Compound	Symmetry	Case	Theory	Remark	Result
LaGa₃O₃ (lanthanum gallium oxide)	Pmma	-	ML-r²SCAN	-	ΔE_f -2.00 eV/atom
Ca₂₅NiS₂₄ (calcium nickel sulfide)	Immm	-	ML-r²SCAN	-	ΔE_f -2.30 eV/atom
2L-GeF₄	-	-	ML-r²SCAN+rVV10	this method failed a lab check	separation work 0.318 J/m²
Zn₄Be₃Ge₃O₁₃	P4̄3n	-	ML-r²SCAN, quasi-harmonic to first order	-	α_V/3 at 300 K (r2SCAN) 3.8 ×10⁻⁶ K⁻¹
V-Ni-Ir compound V₆NiIr	Pm3̄	-	ML-r²SCAN	-	Drude plasma frequency 3.08 eV
HoPtGe₂ (holmium platinum germanide)	Fmmm	(101) facet	ML-r²SCAN	-	work function 4.11 eV
KCoAs (potassium cobalt arsenide)	P4/nmm	-	ML-r²SCAN+rVV10, quasi-harmonic to first order	-	α_V/3 at 300 K (r2SCAN) 21.9 ×10⁻⁶ K⁻¹
Nb₃SeI₇(101̄0) surface	P6₃mc	-	ML-r²SCAN	-	r2SCAN-calculated chlorine adsorption energy ΔE_Cl -0.50 eV